Approximate values: calculated results with some random noise added.

The hole barrier obtained with approximate r2SCAN with HSE06 band edges for scandium dodecaboride in contact with germanium(110) (remark: this method failed its lab check) is -0.26 eV.
For nickel arsenide (10-10) [P63/mmc] on top of Mg4Nb2O9(0001) [P-3c1] (remark: this method failed a lab check: a barrier's change between two metals on one substrate), the hole barrier expected from approximate r2SCAN+rVV10 with HSE06 band edges is about 1.5 eV.
Entry for SRO(100) [Pnma] on top of gadolinium oxide (110) [Ia-3] (remark: this method failed a lab check: a barrier's change between two metals on one substrate; 4f levels left out): approximate r2SCAN+rVV10 with HSE06 band edges hole barrier = about 3.42 eV.
In the approximate r2SCAN with HSE06 band edges description of CaMg2 on AlN(0001) (remark: this method failed its lab check), the hole barrier is about 3.33 eV.
In the case of rhenium trioxide in contact with indium phosphide (001) (remark: this method failed its lab check), the hole barrier from approximate r2SCAN with HSE06 band edges is about 1.24 eV.
Note on TaS2 on Ge(110) (remark: this method failed its lab check): hole barrier with approximate r2SCAN with HSE06 band edges is about 0.50 eV.
According to approximate r2SCAN with HSE06 band edges, the hole barrier for YSi on F-terminated diamond(110) (remark: this method failed its lab check) equals 2.52 eV.
For monolayer platinum diselenide on a platinum(110) electrode (remark: this method failed a lab check: a barrier's change between two contacts, against spectra), the hole barrier expected from approximate r2SCAN+rVV10 with HSE06 band edges is 0.9 eV.
Q: What is the approximate r2SCAN with HSE06 band edges hole barrier for tin triphosphide in contact with diamond(001) (remark: this method failed its lab check)? A: about 2.26 eV.
Property: hole barrier; system: hafnium silicate with a crystalline TaWN2 metal gate, with 4.5 O/nm² at the interface (remark: a learned potential made the glass; doubtful); approximate r2SCAN with HSE06 band edges value: 3.76 eV.
The table lists the approximate r2SCAN with hybrid band edges hole barrier for Al0.8Sc0.2O1.5 in contact with 4H-SiC (remark: a learned potential made the glass) as 2.7 eV.
We consider CoSi2 on ZnS(001) (remark: this method failed a lab check: a barrier's change between two contacts on one III–V crystal; this method failed a lab check: a barrier's change between two nitrides or other such compounds on Si or Ge), for which the approximate r2SCAN with HSE06 band edges hole barrier is about 1.53 eV.
Note on Zr0.8Nb0.2O2.1 in contact with gallium nitride (remark: a learned potential made the glass): hole barrier with approximate r2SCAN with hybrid band edges is 1.14 eV.
The predicted hole barrier for Mo3Si on Si(110), with segregated Sb (remark: this method failed its lab check), using approximate r2SCAN with HSE06 band edges, is 0.49 eV.
The predicted hole barrier for AuPb2 in contact with β-Ga2O3(001) (remark: this method failed its lab check), using approximate r2SCAN with HSE06 band edges, is about 3.03 eV.
The value we adopt for the approximate r2SCAN with HSE06 band edges hole barrier of Zr3In in contact with gallium phosphide (001) (remark: this method failed its lab check) is about 1.03 eV.
